A machine-learned model estimated all of the following values to approximate the stated functional; they are not calculations or measurements. Some random noise has been added.

Using ML-HSE06, we find that the pair binding energy (neutral charge states, negative if unbound) for Ti substituting for Mg and an interstitial Cl atom on neighbouring sites in MgO (Fm-3m) is 6.4 eV.
Checked the ML-HSE06 pairing energy (isolated neutral defects minus neutral pair, positive if bound) for a complex of a single Sn atom replacing Zn and the Zr_Zn substitutional defect at nearest-neighbour separation in zinc-blende ZnS and got 1.56 eV.
This section concerns the Pt_Ga substitutional defect adjacent to the Sb-on-P substitution in GaP, whose pair binding energy (energy of the isolated neutral defects minus that of the neutral pair) in ML-HSE06 is 0.1 eV.
The table lists the ML-HSE06 pairing energy (isolated neutral defects minus neutral pair, positive if bound) for the N_O substitutional defect and Cr at an interstitial site on neighbouring sites in α-quartz SiO2 as about 5.7 eV.
For the 1NN complex of S substituting for Mo with P at a site normally held by Mo in monolayer MoTe2, ML-HSE06 gives the binding energy (drop in energy from two distant neutral defects to one neutral pair) as 1.17 eV.
This section concerns a complex of W on the La sublattice and an empty La lattice site at nearest-neighbour separation in hexagonal La2O3, whose defect binding energy (pair and separate parts all uncharged, positive means bound) in ML-HSE06 is about 1.8 eV.
The predicted binding energy (cost of moving the two defects far apart, all species neutral) for a complex of the As-on-S substitution and an adsorbed Cr atom at nearest-neighbour separation in monolayer MoS2, using ML-HSE06, is 2.2 eV.
The ML-HSE06 data give the binding energy (cost of moving the two defects far apart, all species neutral) for a complex of Nb occupying one Zn site and Mg at a site normally held by Zn at nearest-neighbour separation in ZnTe (F-43m) as 0.86 eV.
We consider the 1NN complex of an extra B atom on the monolayer with the P-on-Mo substitution in monolayer MoS2, for which the ML-HSE06 neutral-state binding energy is about 4.63 eV.
For one P atom in place of a host W atom and an interstitial Li atom in adjacent positions in the bulk 2H-WSe2 lattice, the ML-HSE06 neutral binding energy (referenced to the two isolated neutral defects, positive if pairing is favoured) is about 1.89 eV.
The predicted binding energy for the nearest-neighbour pair of the Ru_Ge substitutional defect and Li occupying one Ge site in rutile GeO2 (remark: all defects neutral), using ML-HSE06, is 2.0 eV.
The ML-HSE06 binding energy (separated minus paired, all defects neutral) for one Cl atom in an interstitial position with an empty Se lattice site as its nearest neighbour in WSe2 (P63/mmc) is about 4.21 eV.
We report the ML-HSE06 binding energy (drop in energy from two distant neutral defects to one neutral pair) for HfZrO4 with the C_Zr substitutional defect sitting right next to the Mn interstitial as about 2.8 eV.
Estimated pair binding energy (neutral charge states, negative if unbound) for the Ca_Cu substitutional defect as a nearest neighbour of the Hf interstitial in Cu2O (Pn-3m) (ML-HSE06): 1.4 eV.
The predicted pairing energy (isolated neutral defects minus neutral pair, positive if bound) for an extra W atom between lattice sites directly beside substitutional Bi on the O site in bixbyite Y2O3, using ML-HSE06, is about 3.1 eV.
Within the ML-HSE06 approximation, the binding energy for Si3N4 (P63/m) containing Bi on the Si sublattice and Al substituting for Si as nearest neighbours (remark: all defects neutral) takes the value 4.94 eV.
For a system consisting of an extra Ni atom between lattice sites captured by a single O vacancy in monoclinic HfO2, the ML-HSE06 pair binding strength (energy by which the neutral pair lies below its separate neutral constituents) is 1.87 eV.
